amorphous Si–Te (55 at.% Si and 45 at.% Te); an ML model of a learned potential; density ρ: 4.01 g/cm^3
amorphous SiAlOx (Si:Al = 97:3); an ML model of a learned potential; density ρ: 2.19 g/cm^3
amorphous Y47Sc44Ta9 oxide; an ML model of a learned potential; density ρ: 4.90 g/cm^3
amorphous Si-Al-Ti-O-N (cation ratio Si:Al:Ti = 82:12:6, N/(N+O) = 0.3); an ML model of a learned potential; density ρ: 2.60 g/cm^3
amorphous Ge-Al-Y-Ti-O-N (cation ratio Ge:Al:Y:Ti = 38:23:23:16, N/(N+O) = 0.36); an ML model of a learned potential; density ρ: 4.25 g/cm^3
amorphous Si₀.₇₂Y₀.₁₈Al₀.₁Ox; an ML model of a learned potential; density ρ: 2.75 g/cm^3
amorphous Mg39Ta38Si23 oxide; an ML model of a learned potential; density ρ: 5.04 g/cm^3
amorphous Si93Sc7 oxide; an ML model of a learned potential; density ρ: 2.24 g/cm^3
amorphous Ta46Si39Mg15 oxide; an ML model of a learned potential; density ρ: 4.81 g/cm^3
amorphous As14Ge10Se76; an ML model of a learned potential; density ρ: 4.08 g/cm^3
amorphous Ge–As–Sb–Te–Se (13 at.% Ge, 39 at.% As, 26 at.% Sb, 9 at.% Te and 13 at.% Se); an ML model of a learned potential; density ρ: 5.26 g/cm^3
amorphous SiLaMgSrOx (Si:La:Mg:Sr = 90:4:3:3); an ML model of a learned potential; density ρ: 2.43 g/cm^3
amorphous Al64Si21Y8Sr7 oxide; an ML model of a learned potential; density ρ: 3.09 g/cm^3
amorphous La44As34Al22 oxide; an ML model of a learned potential; density ρ: 4.88 g/cm^3
amorphous Al–As–Se (13 at.% Al, 21 at.% As and 66 at.% Se); an ML model of a learned potential; density ρ: 4.11 g/cm^3
amorphous Sr55Mg28Ti9Si8 oxide; an ML model of a learned potential; density ρ: 3.95 g/cm^3